Crystal & Space group & Case & Theory & Remark & Result \\
\hline
Nb & Im-3m & dilute Bi solute & ML-r2SCAN & - & heat of solution from its element -0.11 eV \\
Li$_{2}$VO$_{2}$Cl & C2/m, #12 & O self-interstitial & ML-HSE06 & further charges may be stable & transition level above valence band (0/-1) 1.56 eV \\